# Learned estimates of DFT results for known or invented materials

With ML-r²SCAN+rVV10, we obtain for P4/mbm V3B2(110) on Fm-3m Cu(111), fit 4 (remark: this method failed a lab check) a work of separation of 4.1 J/m2.

Calculations on CaAl9Zn3In2Au12 (space group C2/m) with ML-r2SCAN yield an estimated band-gap energy of 0.0 eV.

Calculations on Sr4Sb6O19 (space group I23, no. 197) with ML-r²SCAN+rVV10 yield an effective mass of holes of 6 m₀.

Calculations on Pd(111) on TiAl-ended Ti3AlC(111) (antiperovskite structure) with ML-r²SCAN+rVV10 (remark: this method failed a lab check) yield a work of separation of 5.5 J/m2.

With ML-r2SCAN, we obtain for MgZn2CuAs2F2 (space group P21/m) a mean linear CTE at 300 K of 17 ppm/°C.

With ML-HSE06, we obtain for TiY3O6 (space group P21/c, no. 14) an estimated band-gap energy of 2.5 eV.

With ML-r2SCAN, we obtain for Au7Pd2Fe21O10 (space group P1, no. 1) (remark: without LO-TO splitting) a top zone-centre optical mode of 555 1/cm.

With ML-HSE06, we obtain for MgRb6Br6Cl2 (space group C2/c, no. 15) an estimated band-gap energy of 5.3 eV.